Machine-learning estimates, not calculations

crystal & system & functional & result \\
\hline
c-Si & nearest-neighbor pair of interstitial O and a Co interstitial & ML-HSE06 & pair binding energy (Co_i(+1) + O_i(0) → Co_i–O_i(+1)) 0.41 eV \\
alpha-GaN & 1NN complex of an empty N lattice site with F at an interstitial site & ML-HSE06 & binding energy (positive if they attract) (v_N(+1) + F_i(-1) → v_N–F_i(0)) 1.72 eV \\